{"compound": "orthorhombic BaNi2Sc8O15", "space_group": "Cmc2_1, #36", "method": "ML-r2SCAN+U", "estimated band gap [eV]": 3.49}
{"compound": "orthorhombic TlPdSe", "space_group": "Pnma, #62", "method": "ML-r2SCAN", "estimated band gap [eV]": 0.00}
{"compound": "monoclinic ZrCo3Si2", "space_group": "P2_1/m, #11", "method": "ML-r2SCAN", "estimated band gap [eV]": 0.00}
{"compound": "tetragonal Sr2YPd4Sn3", "space_group": "P-4m2, #115", "method": "ML-r2SCAN", "estimated band gap [eV]": 0.00}